Machine-learning estimates, not calculations

The P_Si-V_C pair in 4H-SiC was studied in estimated HSE06 (remark: shallow levels aren't counted), where its ε(+2/+1) above the valence band maximum equals 0.97 eV. B on Al's site next to Ge on Al's site in alpha-Al2O3 (R-3c) was studied in ML-estimated HSE06 (remark: shallow levels aren't counted), where its ε(-3/-5) above the valence band maximum equals 8.03 eV. Within estimated HSE06, Y in place of one Si atom next to Y at a Si site in beta-Si3N4 (P63/m) (remark: shallow levels aren't counted) is found to have a +1/0 thermodynamic level (from VBM) of 0.34 eV. The Br-on-O substitution with As occupying one Si site as its nearest neighbour in α-quartz SiO2 was studied in ML-estimated HSE06 (remark: shallow levels aren't counted), where its 0/-2 level, VBM-referenced equals 6.87 eV. The first-neighbour pair formed by the As-on-Zr substitution and a vacancy left by a missing Zr atom in monoclinic ZrO2 was studied in estimated HSE06 (remark: shallow levels aren't counted), where its ε(-3/-5) above the valence band maximum equals 3.95 eV. The In_Y-Zn_Y complex in bixbyite Y2O3 was studied in ML-HSE06 (remark: shallow levels aren't counted), where its 0/-1 ionization level above the VBM equals 1.16 eV. Interstitial Cu beside interstitial Cl in diamond cubic Si (Fd-3m) was studied in ML-estimated HSE06 (remark: shallow levels aren't counted), where its +2/+1 level relative to the VBM equals 0.47 eV. Within ML-HSE06, the Sn-on-Hf substitution adjacent to interstitial H in ferroelectric orthorhombic HfO2 (remark: shallow levels aren't counted) is found to have a -1/-3 charge-state transition energy above the VBM of 4.73 eV. Within ML-estimated HSE06, B on Ca's site next to interstitial Co in CaF2 (Fm-3m) (remark: shallow levels aren't counted) is found to have a transition level for +1/0 relative to the VBM of 6.84 eV. A magnesium atom occupying a gallium site beside carbon substituting for gallium in β-Ga2O3 was studied in ML-HSE06 (remark: shallow levels aren't counted), where its energy of the +2/+1 transition above the valence band top equals 0.24 eV. K on Ga's site next to Si on Ga's site in wurtzite GaN was studied in ML-HSE06 (remark: shallow levels aren't counted), where its transition level above valence band (0/-1) equals 1.09 eV. Substitutional fluorine on the oxygen sublattice paired with sulfur replacing an oxygen atom in quartz-type GeO2 was studied in ML-HSE06 (remark: shallow levels aren't counted), where its +2/+1 ionization level above the VBM equals 0.8 eV. Within ML-HSE06, a N atom occupying a P site next to Na in place of one In atom in zinc-blende InP (F-43m) (remark: shallow levels aren't counted) is found to have a E(-1/-2) − E_VBM of 0.4 eV. Be on Zr's site next to interstitial Li in Hf0.5Zr0.5O2 in hafnia's polar orthorhombic form, with Hf and Zr in alternate (001) planes was studied in ML-estimated HSE06 (remark: shallow levels aren't counted), where its transition level above valence band (+2/+1) equals 0.64 eV. Within estimated HSE06, a nearest-neighbor pair of a Ni interstitial and Li on the Ge site in germanium (remark: shallow levels aren't counted) is found to have a transition level for -1/-3 relative to the VBM of 0.74 eV. Within ML-HSE06, an interstitial Cr atom with the K interstitial as its nearest neighbour in periclase (MgO) (remark: shallow levels aren't counted) is found to have a position of the +4/+3 level above the VBM of 1.39 eV. C on S's site next to interstitial Na in 2H-MoS2 was studied in estimated HSE06 (remark: shallow levels aren't counted), where its energy of the +1/0 transition above the valence band top equals 0.2 eV. Within surrogate HSE06, Ca on the Cu site beside Ba replacing a Cu atom in cuprite Cu2O (remark: shallow levels aren't counted) is found to have a +2/0 ionization level above the VBM of 1.42 eV. F at an interstitial site and Zn occupying one Be site side by side in wurtzite BeO (P63mc) was studied in ML-HSE06 (remark: shallow levels aren't counted), where its E(-3/-5) − E_VBM equals 9.23 eV.